Machine-learning estimates, not calculations

P42/mnm V8N(110) on I-4 ZnGa2Te4(100) by ML-r2SCAN+rVV10 (remark: this method failed a lab check: work of separation) -> work of separation 2.16 J/m²
tetragonal YSi2(001) on HfH2(101) by ML-r2SCAN+rVV10 -> work of separation 2.3 J/m²
Mo(110) on CoAl(110) by ML-r2SCAN+rVV10 -> work of separation 4.79 J/m²
6H SiC(0001)B on B6As(01-12) by ML-r2SCAN+rVV10 -> work of separation 4.2 J/m²
Cu2GeS3(010) on K2O(111) by ML-r2SCAN+rVV10 -> work of separation 0.45 J/m²
P63/mmc Os(0001) on Fm-3m TiN(100) by ML-r2SCAN+rVV10 -> work of separation 2.58 J/m²
LiGa(110) on PtGeSe(010) by ML-r2SCAN+rVV10 (remark: this method failed a lab check: work of separation) -> work of separation 1.21 J/m²
Fm-3m Th(110) on Pm-3m RuAl(111) by ML-r2SCAN+rVV10 -> work of separation 4.95 J/m²
Mo2B(101) on ScGe2(010) by ML-r2SCAN+rVV10 -> work of separation 3.94 J/m²
Cu2CdSiTe4(001) on cubic CdS(110) by ML-r2SCAN+rVV10 -> work of separation 0.52 J/m²
hexagonal Co(0001) on YB12(111) by ML-r2SCAN+rVV10 -> work of separation 5.49 J/m²
LaP(100) on Mg3Sb2(10-11) by ML-r2SCAN+rVV10 -> work of separation 0.97 J/m²
Fe2B(001) on TiGa3(112) by ML-r2SCAN+rVV10 -> work of separation 4.18 J/m²
C2/m NbSb2(001) on Fd-3m Ca2Nb2O7(110) by ML-r2SCAN+rVV10 (remark: this method failed a lab check: work of separation) -> work of separation 1.26 J/m²
AuBr(001) on TiO2(100) (P42/mnm) by ML-r2SCAN+rVV10 -> work of separation 0.2 J/m²
Pd3Sn(100) on MgO(100) by ML-r2SCAN+rVV10 (remark: this method failed a lab check: work of separation) -> work of separation 1.41 J/m²
LaPt2(110) on Cu2SnS3(010) by ML-r2SCAN+rVV10 (remark: this method failed a lab check: work of separation) -> work of separation 2.37 J/m²
P4/mbm Ta3B2(100) on P63/mmc Dy(0001) by ML-r2SCAN+rVV10 -> work of separation 3.61 J/m²
WSi2(101) on NbIr(100) by ML-r2SCAN+rVV10 -> work of separation 4.69 J/m²
Au(111) on ScPt3(100) by ML-r2SCAN+rVV10 -> work of separation 3.17 J/m²
Sr2Ru3O10(10-1) on KF(100) by ML-r2SCAN+rVV10 (remark: this method failed a lab check: work of separation) -> work of separation 0.46 J/m²
Be(10-10) on CaCN2(01-12) by ML-r2SCAN+rVV10 (remark: this method failed a lab check: work of separation) -> work of separation 1.16 J/m²
trigonal GeO2(10-10) on SnSb2Te4(0001) by ML-r2SCAN+rVV10 -> work of separation 0.59 J/m²
Al3Sc(111) in contact with corundum-type Al2O3(01−12) by ML-r2SCAN+rVV10 (remark: this method failed a lab check: a work of adhesion's change between two substrates) -> work of separation 1.28 J/m²